Estimated by a model fitted to DFT

According to ML-r2SCAN+rVV10, a LaAlO$_{3}$(10$\bar{1}$4) (R$\bar{3}$c)/Ca$_{3}$Ti$_{2}$O$_{7}$(100) (Cmc2$_{1}$) stack has an interfacial work of separation of 0.85 J m-2.
At the ML-r2SCAN+rVV10 level, a HoRh(111) (Pm$\bar{3}$m)/GaAs(111)A (F$\bar{4}$3m) stack (remark: this method failed a lab check: work of separation) shows an interfacial work of separation of 2.58 J m-2.
At the ML-r2SCAN+rVV10 level, I4/m Ta4N5(100) on I4/mcm Hf2Si(001) shows an interfacial work of separation of 3.91 J m-2.
At the ML-r2SCAN+rVV10 level, Al(111) on top of Mo$_{2}$C(101) (remark: this method has passed no lab check, and failed one on pairs that react) shows an interfacial work of separation of 3.43 J m-2.
According to ML-r2SCAN+rVV10, a LaPb$_{3}$(110) (Pm$\bar{3}$m)/NiSi(001) (Pnma) stack has an interfacial work of separation of 2.19 J m-2.
According to ML-r2SCAN+rVV10, Im-3m Cs(110) on I4/mcm Fe2B(001) has an interfacial work of separation of 0.96 J m-2.
At the ML-r2SCAN+rVV10 level, a Cs$_{2}$GeF$_{6}$(111) (Fm$\bar{3}$m)/MoS$_{2}$(0001) (R3m) stack shows an interfacial work of separation of 0.19 J m-2.
According to ML-r2SCAN+rVV10, a Ta$_{3}$B$_{2}$(110) (P4/mbm)/TiSi$_{2}$(010) (Fddd) stack has an interfacial work of separation of 4.05 J m-2.
At the ML-r2SCAN+rVV10 level, a Ni(100) (Fm$\bar{3}$m)/CaMg$_{2}$N$_{2}$(10$\bar{1}$1) (P$\bar{3}$m1) stack (remark: this method failed a lab check: work of separation) shows an interfacial work of separation of 1.25 J m-2.
According to ML-r2SCAN+rVV10, a W(110) (Im$\bar{3}$m)/BaMoO$_{4}$(001) (I4$_{1}$/a) stack (remark: this method failed a lab check: work of separation) has an interfacial work of separation of 1.4 J m-2.
At the ML-r2SCAN+rVV10 level, C2/m CoGe(100) on P6/mmm NbB2(11-20) shows an interfacial work of separation of 3.38 J m-2.
At the ML-r2SCAN+rVV10 level, an Ir(111) (Fm$\bar{3}$m)/NaNO$_{3}$(10$\bar{1}$4) (R$\bar{3}$c) stack (remark: this method failed a lab check: work of separation) shows an interfacial work of separation of 0.61 J m-2.
According to ML-r2SCAN+rVV10, P63/mmc NiAs(10-11) on P63/mmc Ti2AlN(0001) has an interfacial work of separation of 4.52 J m-2.
According to ML-r2SCAN+rVV10, a PdCu$_{3}$(110) (Pm$\bar{3}$m)/InNbO$_{4}$(110) (P2/c) stack (remark: this method failed a lab check: work of separation) has an interfacial work of separation of 1.46 J m-2.
At the ML-r2SCAN+rVV10 level, a Cr$_{3}$Si(110) (Pm$\bar{3}$n)/BaPd(010) (Cmcm) stack shows an interfacial work of separation of 2.05 J m-2.
According to ML-r2SCAN+rVV10, a Tl(0001) (P6$_{3}$/mmc)/Ag(111) (Fm$\bar{3}$m) stack has an interfacial work of separation of 1.41 J m-2.
At the ML-r2SCAN+rVV10 level, Fd-3m ZrMo2(100) on P4/mmm TlAlF4(001) (remark: this method failed a lab check: work of separation) shows an interfacial work of separation of 1.33 J m-2.
According to ML-r2SCAN+rVV10, Pm-3m YB6(110) on Pm-3m YbHg(110) has an interfacial work of separation of 2.39 J m-2.
At the ML-r2SCAN+rVV10 level, P63/mmc Ti2GaC(10-10) on P63/mmc Hf2S(0001) shows an interfacial work of separation of 2.64 J m-2.
At the ML-r2SCAN+rVV10 level, a Cr$_{5}$B$_{3}$(101) (I4/mcm)/Ti$_{5}$Al$_{2}$C$_{3}$(0001) (R$\bar{3}$m) stack shows an interfacial work of separation of 5.23 J m-2.
According to ML-r2SCAN+rVV10, a WC(10$\bar{1}$0) (P$\bar{6}$m2)/CuSbS$_{2}$(001) (Pnma) stack (remark: this method failed a lab check: work of separation) has an interfacial work of separation of 1.19 J m-2.
At the ML-r2SCAN+rVV10 level, a Ni$_{2}$Ge(101) (Pnma)/TiGe$_{2}$(010) (Fddd) stack shows an interfacial work of separation of 2.78 J m-2.
According to ML-r2SCAN+rVV10, P4/mmm TiAlN2(001) [rock salt (100)] on Fm-3m Na2Te(110) (remark: this method failed a lab check: work of separation) has an interfacial work of separation of 0.64 J m-2.
According to ML-r2SCAN+rVV10, a TmAu(110) (Pm$\bar{3}$m)/AlF$_{3}$(10$\bar{1}$4) (R$\bar{3}$c) stack (remark: this method failed a lab check: work of separation) has an interfacial work of separation of 1.45 J m-2.